Approximate values from a learned model for materials that may not exist (not simulated directly)

N2Sc4Zr (No. 164); ML-DFT-r2SCAN; estimated energy band gap: 0.00 eV
β-Al1.25In0.25Ga0.5O3–β-Al0.5In0.25Ga1.25O3 heterointerface (substrate: β-AlIn0.25Ga0.75O3(001)); an ML model of a dielectric-dependent hybrid + spin-orbit coupling (remark: this method failed a lab check); conduction band step from β-Al1.25In0.25Ga0.5O3 to β-Al0.5In0.25Ga1.25O3: -0.47 eV
Ba0.5Pb0.5Hf0.75Sn0.25O3–KTaO3 heterointerface (substrate: Ba0.5Ca0.5Hf0.75Sn0.25O3(001)); an ML model of a dielectric-dependent hybrid + spin-orbit coupling (remark: this method failed a lab check); conduction band step from Ba0.5Pb0.5Hf0.75Sn0.25O3 to KTaO3: -1.15 eV
Y2ScAl6 (P6/mmm), (0001) surface; ML-DFT-r2SCAN; specific surface energy: 1.41 J/m²